ML estimates

- Sc3InS in Pm-3m: ML-DFT (r2SCAN) electrical resistivity at 300 K 41.5 uOhm cm
- Ta3Ti8Nb18Rh16 in P6_3/mmc: ML-DFT (r2SCAN) electrical resistivity at 300 K 96 uOhm cm